Estimated by a model fitted to DFT

- Nb3Te4(10-10) (P6_3/m) on Cu3NbS4(100) (P-43m): surrogate r2SCAN+rVV10 (remark: this method failed a lab check: work of separation) work of separation 1.06 J/m²
- ScTe(10-10) (P6_3/mmc) on NiMnSb(111) (F-43m): surrogate r2SCAN+rVV10 work of separation 1.2 J/m²
- Cd(0001)/InTaO4(010) interface: surrogate r2SCAN+rVV10 (remark: this method failed a lab check: a work of adhesion's change between two substrates) work of separation 0.75 J/m²
- Al3Sc(111) on MgTiO3(0001) (ilmenite structure): surrogate r2SCAN+rVV10 (remark: this method failed a lab check: a work of adhesion's change between two substrates) work of separation 0.97 J/m²
- P4/mmm TaRu(101) on Cmcm YGe(001): surrogate r2SCAN+rVV10 work of separation 2.62 J/m²
- TbAs(100) (Fm-3m) on TaN(11-20) (P-62m): surrogate r2SCAN+rVV10 work of separation 1.35 J/m²
- I4/mmm Gd2BiO2(101) on Fm-3m RbI(100): surrogate r2SCAN+rVV10 (remark: this method failed a lab check: work of separation) work of separation 0.44 J/m²
- FeNi(101) (P4/mmm) on WSe2(0001) (P6_3/mmc): surrogate r2SCAN+rVV10 (remark: this method failed a lab check: work of separation) work of separation 0.96 J/m²
- Cd(0001)/ZrSi(210) interface: surrogate r2SCAN+rVV10 (remark: this method has passed no lab check, and failed one on pairs that react) work of separation 1.54 J/m²
- Sn(100) on TiO2(100) (rutile structure): surrogate r2SCAN+rVV10 (remark: this method failed a lab check: a work of adhesion's change between two substrates) work of separation 0.48 J/m²
- TiTc(111) (Pm-3m) on NbRh3(100) (Pm-3m): surrogate r2SCAN+rVV10 work of separation 4.66 J/m²
- InGaAs2(100) (P-4m2) [zincblende (110)] on Cu2CdSiTe4(001) (I-42m): surrogate r2SCAN+rVV10 work of separation 0.51 J/m²